The numbers that follow are not calculations or measurements: all are machine-learned estimates of what the specified method would give. Some random noise has been added.

The surrogate r2SCAN functional places the relaxed separation work for W(110) bonded to molybdenum disilicide-type WSi2(110) with F at 0.60 monolayer coverage in between (remark: not checked against measurements) at 0.8 J/m2.
Here the impurity-modified work of separation for the Ni(001)/polar orthorhombic hafnia-type ZrO2(100) boundary decorated with 7.8 atoms of B per square nanometre (remark: not checked against measurements) is given by surrogate r2SCAN as 1.6 J/m².
The value we adopt for the surrogate r2SCAN relaxed separation work (lower of the values for leaving the impurity on the film or on the substrate) of the interface between Ru(0001) and BaO-ended cubic perovskite-type BaSnO3(001) containing 7.9 atoms/nm² of B (remark: not checked against measurements) is about 2.3 J/m².
The surrogate r2SCAN impurity-modified work of separation for the Zn(0001)/scheelite-type SrMoO4(001) boundary decorated with 11.5 atoms of H per square nanometre (remark: not checked against measurements) is 0.0 J/m².
Going by surrogate r2SCAN, the relaxed separation work for the NiAl(110)/TiB(210) (FeB structure) interface with C impurities at 7.7e14 cm⁻² (remark: not checked against measurements) should be 2.0 J/m².
Turning to W(110)/TiN(110) (rock salt structure) with 1.1e15 O atoms per square centimetre between film and substrate (remark: this method has passed no lab check, and failed one on pairs that react), the surrogate r2SCAN+rVV10 separation energy per unit area (after relaxation, impurity kept on the side that minimizes the energy) amounts to 2.6 J/m².
Density functional theory with surrogate r2SCAN puts the interfacial work of separation (both surfaces relaxed, impurity retained by the one that binds it more strongly) for an interface holding an amount of Cr equivalent to 1.44 ML between Pb(111) and TaN(10-10) (tungsten carbide structure) (remark: not checked against measurements) at about 2.34 J/m².
What does surrogate r2SCAN+rVV10 give for the work of separation (relaxed, with the impurity staying on whichever surface gives the lower energy) of the interface between Pd(111) and ZnO(10-10) (wurtzite structure) containing S at 3.0 atoms per nm² (remark: this method failed a lab check: a work of adhesion's change between two substrates)? 0.94 J/m².
Question: For the In(101)/YF3(111) (β-YF3 structure) junction incorporating F at a coverage of 1/4 ML (remark: this method failed a lab check: a work of adhesion's change between two substrates), what is the relaxed work of separation (impurity left on the energetically preferred surface) in surrogate r2SCAN+rVV10? Answer: 0.8 J/m².
[surrogate r2SCAN+rVV10] The relaxed separation work (lower of the values for leaving the impurity on the film or on the substrate) for TiN(001) on TiO2(100) (rutile structure) with 3.7e14 C atoms per square centimetre between them (remark: this method failed a lab check: a work of adhesion's change between two substrates) is about 1.30 J/m².
Based on surrogate r2SCAN+rVV10, the impurity-modified work of separation for rock salt-type VN(001) coated with In(101), with 14.2 atoms of Si per square nanometre at the boundary (remark: this method has passed no lab check, and failed one on pairs that react) is estimated at about 1.1 J/m².
Surrogate r2SCAN+rVV10 predicts the relaxed separation work for Cu(111) deposited over F impurities at 1.3e15 cm⁻² on CrB-type VB(101) (remark: this method has passed no lab check, and failed one on pairs that react) to be about 0.7 J/m².
Evaluating the relaxed work of separation (impurity left on the energetically preferred surface) for a film of Sn(100) on TaSi2(10-11) (C40 structure) with Mn at 0.92 monolayer coverage at the interface (remark: not checked against measurements) with surrogate r2SCAN gives about 2.4 J/m2.
The surrogate r2SCAN number for the work of separation (relaxed separated slabs minus the joined interface, per unit area, with the impurity on its preferred side) of Cd(0001) bonded to M′-fergusonite-type YTaO4(-111) with a sheet density of 1.2e15 F atoms per cm² in between (remark: not checked against measurements) is 1.12 J/m².
Here the work of separation (relaxed, with the impurity staying on whichever surface gives the lower energy) for Cu(001) on ZrO2-ended BaZrO3(001) (cubic perovskite structure) with 0.31 ML of Cl where the two meet (remark: this method failed a lab check: a work of adhesion's change between two substrates) is given by surrogate r2SCAN+rVV10 as about 0.7 J/m².
We report the surrogate r2SCAN+rVV10 relaxed work of adhesion for Fe(110) deposited over C at 9.7 atoms per nm² on rutile-type ZnF2(110) (remark: this method failed a lab check: a work of adhesion's change between two substrates) as 1.3 J/m2.
